{"formula": "Zn", "sg": "Im-3m", "case": "dilute Al solute", "xc": "ML-r2SCAN meta-GGA", "heat of solution from its element [eV]": 0.1}
{"formula": "Fe", "sg": "Im-3m", "case": "dilute limit of Ti doping", "xc": "ML-r2SCAN meta-GGA", "heat of solution from its element [eV]": -0.6}